# Machine-learning estimates for materials that may not exist (not calculations)

an ML model of the study of a defect (r2SCAN, against HSE06's band edges) predicts that Mg on Bi's site in Bi2O2Te (I4/mmm) (remark: further charges may be stable) has a defect formation energy (DFE) with EF at the center of the band gap, under defect-favoring growth conditions of 1.07 eV. ML-r2SCAN with HSE06 band edges gives v(H) in LiVO2(OH)2 (C2) (growth conditions giving the lowest defect formation energy) (remark: further charges may be stable) a defect formation energy E^f for a mid-gap Fermi level of 1.63 eV. an ML model of the study of a defect (r2SCAN+rVV10, against HSE06's band edges) predicts that Sb(Te) in CdZnTe2 (I-42d) (remark: further charges may be stable) has a defect formation energy (DFE) with EF at the center of the band gap, under defect-favoring growth conditions of 0.48 eV. an ML model of the study of a defect (r2SCAN, against HSE06's band edges) gives Ge(i) in Ra2Ta2O7 (Cmcm) (remark: further charges may be stable) a defect formation energy (DFE) with EF at the center of the band gap, under defect-favoring growth conditions of -1.39 eV. ML-r2SCAN+rVV10 with HSE06 band edges predicts that Na(Zn) in MgHgZn2Se4 (I-42m) (growth conditions giving the lowest defect formation energy) (remark: further charges may be stable) has a defect formation energy E^f for a mid-gap Fermi level of 0.67 eV. ML-r2SCAN with HSE06 band edges gives H(O) in Zn3Mo2O9 (P21/m) (growth conditions giving the lowest defect formation energy) (remark: further charges may be stable) a defect formation energy E^f for a mid-gap Fermi level of 1.09 eV. ML-r2SCAN+rVV10 with HSE06 band edges predicts that F(S) in MgGaSbS (R3m) (growth conditions giving the lowest defect formation energy) (remark: further charges may be stable) has a defect formation energy E^f for a mid-gap Fermi level of 1.74 eV. ML-r2SCAN with HSE06 band edges predicts that Tl(Cl) in TlSO2Cl (P21) (growth conditions giving the lowest defect formation energy) (remark: further charges may be stable) has a defect formation energy E^f for a mid-gap Fermi level of 1.82 eV. ML-r2SCAN with HSE06 band edges gives F(S) in RhSnS (P21/c) (growth conditions giving the lowest defect formation energy) (remark: further charges may be stable) a defect formation energy E^f for a mid-gap Fermi level of 1.70 eV. ML-r2SCAN with HSE06 band edges gives F(O) in Bi2(SO4)(MoO3)2 (C2/c) (growth conditions giving the lowest defect formation energy) (remark: further charges may be stable) a defect formation energy E^f for a mid-gap Fermi level of -0.03 eV. an ML model of the study of a defect (r2SCAN+rVV10, against HSE06's band edges) predicts that Fe(i) in Mg3HgSe4 (P-43m) (remark: further charges may be stable) has a defect formation energy (DFE) with EF at the center of the band gap, under defect-favoring growth conditions of 1.55 eV. ML-r2SCAN with HSE06 band edges gives V(Al) in Li3NbAlS3Cl3O13 (R3m) (growth conditions giving the lowest defect formation energy) (remark: further charges may be stable) a defect formation energy E^f for a mid-gap Fermi level of 3.86 eV. ML-r2SCAN with HSE06 band edges gives V(O) in Ca3TeO6 (C2/m) (growth conditions giving the lowest defect formation energy) (remark: further charges may be stable) a defect formation energy E^f for a mid-gap Fermi level of 1.71 eV. ML-r2SCAN+rVV10 with HSE06 band edges gives Ir(Cu) in Cu2HgSiTe2Se2 (C2) (growth conditions giving the lowest defect formation energy) (remark: further charges may be stable) a defect formation energy E^f for a mid-gap Fermi level of 2.86 eV. ML-r2SCAN with HSE06 band edges gives Sb(In) in InGa3P4 (P-43m) (growth conditions giving the lowest defect formation energy) (remark: further charges may be stable) a defect formation energy E^f for a mid-gap Fermi level of 1.61 eV. ML-r2SCAN with HSE06 band edges predicts that Nb on Ti's site in La2ZnTiO6 (P21/c) (in the growth that favours it most) (remark: further charges may be stable) has a defect formation energy E^f for a mid-gap Fermi level of 0.17 eV. ML-r2SCAN+rVV10 with HSE06 band edges predicts that Si(Al) in Al2Se3 (P3m1) (growth conditions giving the lowest defect formation energy) (remark: further charges may be stable) has a defect formation energy E^f for a mid-gap Fermi level of 0.82 eV. ML-r2SCAN with HSE06 band edges gives Ag(O) in GeO2 (I-43m) (growth conditions giving the lowest defect formation energy) (remark: further charges may be stable) a defect formation energy E^f for a mid-gap Fermi level of 1.89 eV. ML-r2SCAN with HSE06 band edges gives In(Cd) in Cd14GeSe8S8 (P21) (growth conditions giving the lowest defect formation energy) (remark: further charges may be stable) a defect formation energy E^f for a mid-gap Fermi level of -0.33 eV. an ML model of the study of a defect (r2SCAN+rVV10, against HSE06's band edges) predicts that interstitial Mg in AsIn3S4 (Cc) (remark: further charges may be stable) has a defect formation energy (DFE) with EF at the center of the band gap, under defect-favoring growth conditions of 0.85 eV. an ML model of the study of a defect (r2SCAN+rVV10, against HSE06's band edges) gives O(P) in AgP15 (P-1) (remark: further charges may be stable) a defect formation energy (DFE) with EF at the center of the band gap, under defect-favoring growth conditions of 1.60 eV. ML-r2SCAN with HSE06 band edges predicts that Ag vacancy in Ag2CdSiS4 (Pmn21) (in the growth that favours it most) (remark: further charges may be stable) has a defect formation energy E^f for a mid-gap Fermi level of -0.04 eV. ML-r2SCAN with HSE06 band edges gives V(Ca) in CaBi2P2O9 (Cmc21) (growth conditions giving the lowest defect formation energy) (remark: further charges may be stable) a defect formation energy E^f for a mid-gap Fermi level of 0.38 eV. ML-r2SCAN with HSE06 band edges predicts that Ti(Nb) in Aurivillius-phase SrBi2Nb2O9 (Cmc21) (growth conditions giving the lowest defect formation energy) (remark: further charges may be stable) has a defect formation energy E^f for a mid-gap Fermi level of -0.08 eV. ML-r2SCAN with HSE06 band edges predicts that Al on Cd's site in Cd2SnSiAs4 (I-4) (in the growth that favours it most) (remark: further charges may be stable) has a defect formation energy E^f for a mid-gap Fermi level of 0.15 eV. an ML model of the study of a defect (r2SCAN, against HSE06's band edges) gives N(S) in Cd8Te7S (F-43m) (remark: further charges may be stable) a defect formation energy (DFE) with EF at the center of the band gap, under defect-favoring growth conditions of 2.87 eV. ML-r2SCAN with HSE06 band edges gives N on O's site in Ca5RhO6 (C2/m) (in the growth that favours it most) (remark: further charges may be stable) a defect formation energy E^f for a mid-gap Fermi level of 3.14 eV. ML-r2SCAN+rVV10 with HSE06 band edges predicts that Sb(Te) in Zn3TeS2 (Cc) (growth conditions giving the lowest defect formation energy) (remark: further charges may be stable) has a defect formation energy E^f for a mid-gap Fermi level of 0.64 eV. an ML model of the study of a defect (r2SCAN+rVV10, against HSE06's band edges, with one trapped carrier's self-interaction removed) gives Li on Cd's site in MgCd3S4 (P-43m) (remark: further charges may be stable) a defect formation energy (DFE) with EF at the center of the band gap, under defect-favoring growth conditions of 0.42 eV. an ML model of the study of a defect (r2SCAN, against HSE06's band edges) predicts that H(i) in Mg2ZnO3 (Cmc21) (remark: further charges may be stable) has a defect formation energy (DFE) with EF at the center of the band gap, under defect-favoring growth conditions of 0.76 eV. ML-r2SCAN with HSE06 band edges predicts that Mg on Ga's site in GaP (F-43m) (in the growth that favours it most) (remark: further charges may be stable) has a defect formation energy E^f for a mid-gap Fermi level of 0.39 eV. ML-r2SCAN with HSE06 band edges predicts that Sb(Ge) in Mg2GeSiP4 (I-4) (growth conditions giving the lowest defect formation energy) (remark: further charges may be stable) has a defect formation energy E^f for a mid-gap Fermi level of 0.99 eV.